formula; symmetry; theory; remark; predicted E_onset − E_g [eV]
BaCaMgAs2; Cmc21; ML-r²SCAN+rVV10 shifted to the HSE06 gap; -; 0.499
C10H11AsO2; P2_1; ML-r²SCAN+rVV10 shifted to the HSE06 gap; -; 0.058
PbNb2O6; C2/m; ML-r²SCAN shifted to the HSE06 gap; -; 0.487
Ca2SiO4; Fddd; ML-r²SCAN shifted to the HSE06 gap; -; 0.647
HgP4; P4_12_12; ML-r²SCAN shifted to the HSE06 gap; -; 0.149
NdY3O6; C2; ML-r²SCAN shifted to the HSE06 gap; 4f levels left out; 0.177
Cs4Dy3TiGa5O16; Ia-3d; ML-r²SCAN shifted to the HSE06 gap; 4f levels left out; 0.180
YAlSe3; C2/m; ML-r²SCAN+rVV10 shifted to the HSE06 gap; -; 0.611
Ag2ZrMnTe2Se2; C2; ML-r²SCAN+rVV10 shifted to the HSE06 gap; -; 0.189
SnZr3O4F6; Fm-3m; ML-r²SCAN shifted to the HSE06 gap; -; 0.733
Cs3Ag3Ta2Se8; C2; ML-r²SCAN+rVV10 shifted to the HSE06 gap; -; 0.296
H2SeBr3; P-1; ML-r²SCAN+rVV10 shifted to the HSE06 gap; -; 0.142